Within an ML model of a dielectric-dependent hybrid + SOC, the interface of β-Al1.5In0.25Ga0.25O3 with β-AlGaO3 on a (010) β-In0.25Ga1.75O3 substrate (remark: this method failed a lab check) is found to have a valence-band edge of the first layer above that of the second layer of -0.20 eV.
K0.5Ag0.5NbO3/BiInO3 on KTaO3(001) was studied in an ML model of a dielectric-dependent hybrid + SOC (remark: this method failed a lab check), where its valence-band edge of the first layer above that of the second layer equals -0.43 eV.
the interface of PbSn0.25Zr0.75O3 with LaYO3 on a (001) BiScO3 substrate was studied in an ML model of a dielectric-dependent hybrid + SOC (remark: this method failed a lab check), where its valence-band edge of the first layer above that of the second layer equals 0.62 eV.
the interface of Na0.5K0.5TaO3 with SrTiO3 on a (001) La0.5Bi0.5LuO3 substrate was studied in an ML model of a dielectric-dependent hybrid + SOC (remark: this method failed a lab check), where its valence-band edge of the first layer above that of the second layer equals -0.29 eV.